Surrogate-model predictions for real and hypothetical materials

Within ML-r2SCAN+rVV10, Ca(111) on N-ended Ta2N(0001) (ε-Fe2N structure) (remark: this method failed a lab check) is found to have a work of separation W_sep of 2.52 J/m².
a tungsten(110) coating on tungsten disilicide (001) was studied in ML-r2SCAN+rVV10 (remark: this method failed a lab check), where its work of separation W_sep equals 4.87 J/m².
a potassium(110) coating on iridium monosilicide (010) was studied in ML-r2SCAN+rVV10 (remark: this method failed a lab check), where its work of separation W_sep equals 1.49 J/m².
a sodium(110) coating on copper aluminum oxide (01−12) was studied in ML-r2SCAN+rVV10 (remark: this method failed a lab check), where its work of separation W_sep equals 0.70 J/m².
Within ML-r2SCAN+rVV10, a lanthanum(111) coating on bixbyite-type indium oxide (110) (remark: this method failed a lab check) is found to have a work of separation W_sep of 3.16 J/m².
an iridium(001) coating on tellurium dioxide (101) was studied in ML-r2SCAN+rVV10 (remark: this method failed a lab check), where its work of separation W_sep equals 1.44 J/m².
Zr(0001) on S-ended Ti2SC(0001) (211 MAX structure) was studied in ML-r2SCAN+rVV10 (remark: this method failed a lab check), where its work of separation W_sep equals 3.71 J/m².
CuPd(110) on Ti-ended Ti2SC(0001) (211 MAX structure) was studied in ML-r2SCAN+rVV10 (remark: this method failed a lab check), where its work of separation W_sep equals 4.65 J/m².
a rhodium(111) coating on titanium carbide (001) was studied in ML-r2SCAN+rVV10 (remark: this method failed a lab check), where its work of separation W_sep equals 3.74 J/m².
Within ML-r2SCAN+rVV10, an iridium(111) coating on barium sulfate (001) (remark: this method failed a lab check) is found to have a work of separation W_sep of 0.57 J/m².
a nickel(001) coating on molybdenum disilicide (001) was studied in ML-r2SCAN+rVV10 (remark: this method failed a lab check), where its work of separation W_sep equals 4.74 J/m².
a scandium trialuminide (111) coating on niobium carbide (001) was studied in ML-r2SCAN+rVV10 (remark: this method failed a lab check), where its work of separation W_sep equals 1.93 J/m².